Predictions of a model fitted to DFT for materials that may not exist (not calculations)

orthorhombic ZrSe₆Zn₅ (Cmmm, orthorhombic) / ML-r2SCAN / Drude plasma energy ħΩ_p: 2.2 eV
SrLaAl2Zn (P-62m) / ML-r2SCAN / Drude plasma energy ħΩ_p: 2.6 eV
Re4Ti2Si3C3 (P4mm) / ML-r2SCAN / Drude plasma energy ħΩ_p: 3.3 eV
tetragonal SnNb₂Ti (P4₂/mmc, tetragonal) / ML-r2SCAN / Drude plasma energy ħΩ_p: 3.3 eV
rhombohedral Nb₅Sr₂O₁₂ (R3̄, rhombohedral) / ML-r2SCAN / Drude plasma energy ħΩ_p: 1.4 eV
orthorhombic Au₂IrZnMg (Amm2, orthorhombic) / ML-r2SCAN / Drude plasma energy ħΩ_p: 5.1 eV
orthorhombic RhTi₆Se₂ (Fddd, orthorhombic) / ML-r2SCAN / Drude plasma energy ħΩ_p: 2.5 eV
orthorhombic Zn₄Au₂Pd (Cmmm, orthorhombic) / ML-r2SCAN / Drude plasma energy ħΩ_p: 6.7 eV
Pd7GaSb2As2 (I4/mmm) / ML-r2SCAN / Drude plasma energy ħΩ_p: 4.5 eV
tetragonal Co₄RhTa₄ (I4/mmm, tetragonal) / ML-r2SCAN / Drude plasma energy ħΩ_p: 2.8 eV
orthorhombic Ru₂CaB₂ (Fddd, orthorhombic) / ML-r2SCAN / Drude plasma energy ħΩ_p: 2.2 eV
hexagonal Ti₃LaSr₂O₉ (P6̄, hexagonal) / ML-r2SCAN+U / Drude plasma energy ħΩ_p: 2.0 eV
orthorhombic MnYbGe (Pnma, orthorhombic) / ML-r2SCAN / Drude plasma energy ħΩ_p: 1.1 eV
monoclinic Ni₃MgGe (P2₁/m, monoclinic) / ML-r2SCAN / Drude plasma energy ħΩ_p: 3.8 eV
orthorhombic Al₅Pt₃Sr₂ (Ibam, orthorhombic) / ML-r2SCAN / unscreened plasma frequency ω_p from the r²SCAN functional: 3.1 eV
orthorhombic AlNi₂Ca₂ (Immm, orthorhombic) / ML-r2SCAN / Drude plasma energy ħΩ_p: 4.4 eV
orthorhombic GaLa₂B₂ (Cmmm, orthorhombic) / ML-r2SCAN, from the Fermi surface / average plasma frequency: 4.0 eV
rhombohedral NbHfScB₆ (R3m, rhombohedral) / ML-r2SCAN / unscreened plasma frequency ω_p from the r²SCAN functional: 3.7 eV
orthorhombic Pt₆Pd₅Zr (Immm, orthorhombic) / ML-r2SCAN / Drude plasma energy ħΩ_p: 4.1 eV
trigonal FeGeIrO₆ (P3̄1c, trigonal) / ML-r2SCAN+U / Drude plasma energy ħΩ_p: 1.1 eV
Cu2Ge (P63/mmc) / ML-r2SCAN / Drude plasma energy ħΩ_p: 7.1 eV
trigonal TaTe₂ (P3̄m1, trigonal) / ML-r2SCAN, from the Fermi surface / average plasma frequency: 4.1 eV
hexagonal In₉Ni₂Ca (P6/mmm, hexagonal) / ML-r2SCAN / Drude plasma energy ħΩ_p: 4.5 eV
orthorhombic Au₂Pt₂Pd₃GaSr₃ (Fmm2, orthorhombic) / ML-r2SCAN / Drude plasma energy ħΩ_p: 3.3 eV